Surrogate-model predictions

cubic Y2O3 (space group Ia-3), C on Y's site next to interstitial F | ML-HSE06 (remark: shallow levels aren't counted) | transition level above valence band (+1/0) 1.17 eV
hexagonal GeO2, nearest-neighbour configuration of Al at a site normally held by Ge and one Si atom in place of a host Ge atom | surrogate HSE06 (remark: shallow levels aren't counted) | transition level above valence band (+1/0) 0.58 eV
2H-MoS2 (space group P63/mmc), Mg on Mo's site next to Ti on Mo's site | surrogate HSE06 (remark: shallow levels aren't counted) | ε(-1/-2) above the valence band maximum 0.72 eV
anatase TiO2, substitutional P on the O site with substitutional Ag on the Ti site as its nearest neighbour | estimated HSE06 (remark: shallow levels aren't counted) | +2/0 level, VBM-referenced 3.01 eV
periclase (MgO), titanium substituting for magnesium beside an Al_Mg substitution | ML-predicted HSE06 (remark: shallow levels aren't counted) | +3/+2 charge-state transition energy above the VBM 2.74 eV
bulk hexagonal BN, cadmium at a boron site next to a Ge_B substitution | estimated HSE06 (remark: shallow levels aren't counted) | -1/-2 level relative to the VBM 4.15 eV
hexagonal La2O3 (space group P-3m1), C on the La site next to Ca on the La site | ML-predicted HSE06 (remark: shallow levels aren't counted) | +2/+1 ionization level above the VBM 0.75 eV
cubic CdTe, first-neighbour pair formed by F substituting for Te and an extra Na atom between lattice sites | estimated HSE06 (remark: shallow levels aren't counted) | +2/0 level, VBM-referenced 1.06 eV
zinc-blende ZnS (space group F-43m), substitutional Re on the Zn site and interstitial Mn on neighbouring sites | surrogate HSE06 (remark: shallow levels aren't counted) | thermodynamic charge transition level (+2/+1) from the valence band 1.7 eV
monoclinic HfO2, missing O atom next to a Li interstitial | surrogate HSE06 (remark: shallow levels aren't counted) | ε(+3/+1) above the valence band maximum 3.4 eV
sinoite (Si2N2O), Al_Si-Re_Si complex | surrogate HSE06 (remark: shallow levels aren't counted) | -1/-2 charge-state transition energy above the VBM 5.37 eV
β-Si3N4, interstitial K adjacent to the Ca_Si substitutional defect | ML-predicted HSE06 (remark: shallow levels aren't counted) | transition level above valence band (0/-1) 1.33 eV
wurtzite GaN (space group P63mc), nearest-neighbor pair of Re on the Ga site and a Nb_Ga substitution | ML-estimated HSE06 (remark: shallow levels aren't counted) | ε(+2/+1) − E_V 2.01 eV
θ-Al2O3, Sn substituting for Al in the first coordination shell of W substituting for Al | ML-predicted HSE06 (remark: shallow levels aren't counted) | location of ε(0/-1) above the valence band edge 5.09 eV
bixbyite In2O3, Ca in place of one In atom paired with a Ca atom occupying an In site | ML-predicted HSE06 (remark: shallow levels aren't counted) | -1/-2 level relative to the VBM 1.41 eV
monoclinic ZrO2 (space group P21/c), one Ga atom in place of a host Zr atom as a nearest neighbour of As occupying one Zr site | ML-HSE06 (remark: shallow levels aren't counted) | thermodynamic +1/0 level above the valence band 0.69 eV
α-quartz SiO2 (space group P3221), As at a Si site next to Sr on the Si site | ML-predicted HSE06 (remark: shallow levels aren't counted) | transition level above valence band (+1/0) 1.67 eV
β-Ga2O3, Cd_Ga-W_Ga complex | estimated HSE06 (remark: shallow levels aren't counted) | 0/-1 thermodynamic level (from VBM) 3.96 eV
HfZrO4 (space group Pc), Si_Hf substitution next to interstitial manganese, an ordered alloy | ML-HSE06 (remark: shallow levels aren't counted) | E(+4/+3) − E_VBM 1.67 eV
4H-SiC, Al_Si-F_i complex | ML-estimated HSE06 (remark: shallow levels aren't counted) | ε(0/-2) above the valence band maximum 1.59 eV
bixbyite Sc2O3, Fe at an interstitial site and substitutional Lu on the Sc site side by side | ML-HSE06 (remark: shallow levels aren't counted) | transition level above valence band (+1/0) 4.02 eV
wurtzite AlN (space group P63mc), Si_Al-Si_N complex | ML-estimated HSE06 (remark: shallow levels aren't counted) | transition level above valence band (+1/0) 1.83 eV
crystalline InGaZnO4, with Ga and Zn ordered in rows, Al substituting for Zn paired with P replacing a Zn atom | ML-HSE06 (remark: shallow levels aren't counted) | +4/+2 charge-state transition energy above the VBM 2.03 eV
wurtzite ZnO, complex of Ge occupying one Zn site and the Be-on-Zn substitution at nearest-neighbour separation | ML-estimated HSE06 (remark: shallow levels aren't counted) | E(+2/+1) − E_VBM 2.3 eV
tungstenite (WS2) (space group P63/mmc), P substituting for W adjacent to the Sn_W substitutional defect | ML-estimated HSE06 (remark: shallow levels aren't counted) | thermodynamic -2/-3 level above the valence band 1.17 eV
rutile SnO2, Si_O-V_Sn complex | surrogate HSE06 (remark: shallow levels aren't counted) | transition level above valence band (+2/0) 2.34 eV
HfSiO4 (space group I41/amd), Nb-on-Hf substitution and the C-on-Si substitution side by side | ML-estimated HSE06 (remark: shallow levels aren't counted) | position of the -1/-2 level above the VBM 5.92 eV
diamond cubic silicon, complex of a silicon vacancy and the vanadium interstitial | surrogate HSE06 (remark: shallow levels aren't counted) | (+/0) CTL above the VBM 0.35 eV
diamond-cubic Ge (space group Fd-3m), nearest-neighbour configuration of As on the Ge sublattice and Re at a site normally held by Ge | ML-HSE06 (remark: shallow levels aren't counted) | transition level above valence band (+1/0) 0.61 eV
zircon-type ZrSiO4, nearest-neighbour configuration of Li at an interstitial site and the Fe_i defect | ML-predicted HSE06 (remark: shallow levels aren't counted) | +4/+3 level, VBM-referenced 0.95 eV
zinc-blende GaSb, C on Sb's site next to Ga on Sb's site | estimated HSE06 (remark: shallow levels aren't counted) | -1/-2 level, VBM-referenced 0.29 eV
CuAu-type InGaAs2, nearest-neighbor pair of Ta at a Ga site and Be at a Ga site, an ordered alloy | ML-estimated HSE06 (remark: shallow levels aren't counted) | transition level for +1/0 relative to the VBM 0.6 eV